Learned estimates of DFT results for real and hypothetical materials:

the (31-3) ReVP2 surface in No. 8 was studied in ML-r²SCAN, where its work function equals 4.70 eV.

Within ML-r²SCAN, Ge and Cu on each other's sites in SrCu4Ge12 in Im-3 (charge: 0) is found to have an energy to exchange two nearby atoms of 1.04 eV.

Ca3Co2Cu in P4/mmm was studied in ML-r²SCAN, where its bulk modulus equals 41.5 GPa.

Vacancy-mediated Cu self-diffusion in AlCuTeS in No. 9 (ion charge: 2, path: the easiest) was studied in ML-r2SCAN+rVV10 on a learned potential's paths, where its migration barrier equals 0.69 eV.

Cu3KSi6B3Sb5 in No. 21 was studied in ML-r²SCAN, where its estimated band gap equals 0.00 eV.

Within ML-r2SCAN with HSE06 band edges, an IrSn2 contact on SiGe(110) (remark: this method failed a lab check) is found to have an electron barrier of 0.81 eV.

Within ML-r²SCAN, Ti4ScY3NO5 in No. 20 is found to have a plasma energy in r2SCAN of 2.28 eV.

Within ML-r2SCAN+rVV10 with HSE06 band edges, antisite Se on the Nb sublattice in LaGeNbSe5 in No. 4 (defect formation energy minimized over growth conditions) (remark: further charges may be stable) is found to have a formation energy with Fermi level in mid gap of 1.61 eV.

Within ML-r2SCAN with HSE06 band edges, an O vacancy in Ac3GaSb15WO39 in No. 62 (defect formation energy minimized over growth conditions) (remark: further charges may be stable) is found to have a formation energy with Fermi level in mid gap of 1.25 eV.

Within ML-r²SCAN, Sc3Co8Te12Ir in No. 65 is found to have a formation energy of -0.39 eV per atom.

the junction between SrTi0.25Hf0.75O3 and Sr0.5Ba0.5ZrO3, coherently strained to (001)-oriented KTaO3 was studied in an ML model of a dielectric-dependent hybrid with spin–orbit coupling (remark: this method failed a lab check), where its hole barrier from the first layer into the second equals 0.14 eV.

Nd14O20Se in No. 147 was studied in ML-r2SCAN+U and HSE06, where its static dielectric constant equals 16.7.

Within ML-r2SCAN+rVV10, bilayer TaRuTe4 (remark: this method failed a lab check) is found to have a work of separation of 0.365 J/m².

Within ML-r²SCAN, a neutral Y vacancy in Hg2Ag2Pd5Y in No. 65 (Y-rich) is found to have a formation energy of 4.44 eV.

N on Te's site in Ag2In2TeS3 in C2 was studied in ML-r2SCAN+rVV10 with HSE06 band edges (remark: further charges may be stable), where its transition level above valence band (0/-1) equals 0.26 eV.

Within ML-r2SCAN+rVV10 with HSE06 band edges, LiCl(110) covered by Zn(0001) is found to have an electron barrier of 3.93 eV.

Zr2PdNaF11 in No. 12 was studied in ML-HSE, where its electronic permittivity equals 2.23.

AuBi3Se2 in No. 65 was studied in ML-r2SCAN+rVV10, where its formation energy equals -0.14 eV per atom.

Nb3TcMoSe3Br16 in P2/c was studied in ML-HSE, where its electronic permittivity equals 5.27.

Al2Se3O12 in No. 14 was studied in ML-HSE, where its estimated band gap equals 5.58 eV.

Within ML-GGA-PBEsol, Fr2Cs4Ra3Nb6O21 in P-1 is found to have an estimated band gap of 3.67 eV.

Within ML-r²SCAN, Pd6Ni6In22Eu5Ca5 in No. 5 is found to have an estimated band gap of 0.00 eV.

Within ML-r2SCAN+rVV10, amorphous Nb41Ta40Mg19 oxide (remark: a learned potential made the glass) is found to have a Young's modulus of 84 GPa.

InBi on c-BN(110) was studied in ML-r²SCAN, where its interface energy equals 3.45 J/m².